* amorphous Ge48In15Se37: ML-DFT-r2SCAN (remark: a learned potential made the glass) ε(0) 25
* Zn35.7Ti9.5O54.8 glass: ML-DFT-r2SCAN (remark: a learned potential made the glass) ε(0) 16
* Si15.1Zn6.5W6.5In6.2O65.6 glass: ML-DFT-r2SCAN (remark: a learned potential made the glass) ε(0) 8
* amorphous Sb33Te32S35: ML-DFT-r2SCAN (remark: a learned potential made the glass) ε(0) 33
* Al18.8Hf9.6Sc5.1Ta3.3O63.2 glass: ML-DFT-r2SCAN (remark: a learned potential made the glass) ε(0) 14
* Sn20.8Ge9.7Zn4.2O65.3 glass: ML-DFT-r2SCAN (remark: a learned potential made the glass) ε(0) 13
* amorphous SiO2-TiO2 (molar ratio 92:8): ML-DFT-r2SCAN (remark: a learned potential made the glass) ε(0) 4.1
* Hf28Si4Ti1.3O66.7 glass: ML-DFT-r2SCAN (remark: a learned potential made the glass) ε(0) 17
* Si16.9P8.6B7.6O66.8 glass: ML-DFT-r2SCAN (remark: a learned potential made the glass) ε(0) 4.0
* Ga32.6Sr9.2O58.2 glass: ML-DFT-r2SCAN (remark: a learned potential made the glass) ε(0) 11
* amorphous Zn81In8Ga6Sn5 oxide: ML-DFT-r2SCAN (remark: a learned potential made the glass) ε(0) 13
* Ti14.4Si13.7Sr7.9O64 glass: ML-DFT-r2SCAN (remark: a learned potential made the glass) ε(0) 12